| Crystal | Space group | Method | Estimated band gap [eV] |
|---|---|---|---|
| GdSc3TiSi3O14 | P1 | ML-HSE06 | 5.01 |
| CaTi4O9 | P4/n | ML-HSE06 | 4.63 |
| BiFeSeO6 | C2/c | ML-HSE06 | 2.72 |
| Rb2Na3Mo5As5O30 | Pna21 | ML-HSE06 | 4.21 |
| Sr4AgF10 | P1 | ML-HSE06 | 2.69 |
| TlCaBrCl2 | Cmcm | ML-HSE06 | 4.79 |
| C12H18BrNO3 | P2_1 | ML-HSE06 | 5.16 |
| Sc3InAsN3 | Pc | ML-DD-r2SCANH with spin-orbit coupling | 1.26 |
| C16H8Br2O4 | P4/mbm | ML-GW (G0W0@r2SCAN) | 4.21 |
| Cs2Y5Sb6 | P-1 | ML-HSE06 | 0.00 |
| YInAu2 | Pmm2 | ML-HSE06 | 0.00 |
| Cs24Ga4Sb2As12Se3 | Immm | ML-HSE06 | 1.43 |
| Ce3Te4 | I-43d | ML-HSE06 | 0.07 |
| CsYNb2O8 | C2/m | ML-HSE06 | 4.66 |
| K2Rb2H3N7O21 | P1 | ML-HSE06 | 4.95 |
| Ni5Pt6Ga | Cmmm | ML-HSE06 | 0.00 |
| Mg3Ga2Te6 | C2 | ML-DD-RSH-CAM with spin-orbit coupling | 2.36 |
| TaMoO4 | P-42_1m | ML-HSE06 | 1.88 |
| CaLa2Te4 | P2/m | ML-HSE06 | 1.42 |
| NaInGeSe4 | I-4 | ML-HSE06 | 2.75 |
| Ca2IrPdP2 | Pmc2_1 | ML-HSE06 | 0.00 |
| Ag2MgI4 | I-42m | ML-HSE06 | 3.45 |
| Ca4VF10 | C2/m | ML-HSE06 | 4.09 |
| Ba2BiIrO6 | P-3m1 | ML-HSE06 | 0.60 |
| La5Si2BO13 | Pm | ML-HSE06 | 6.12 |
| CaScCF | R3m | ML-HSE06 | 1.58 |
| LaTi5Zn2Bi3 | Pnma | ML-HSE06 | 0.00 |
| MgCd2Se2S | Imm2 | ML-HSE06 | 2.32 |
| Rb4CaBi2 | P2_1/m | ML-HSE06+D3 | 0.59 |
| La4BeCl5 | C2/m | ML-HSE06 | 0.00 |
| LaSc3Se6 | P21/m | ML-HSE06 | 1.12 |
| ordered Sb2Te1.5S1.5 | Cm | ML-GW (G0W0@r2SCAN) | 0.66 |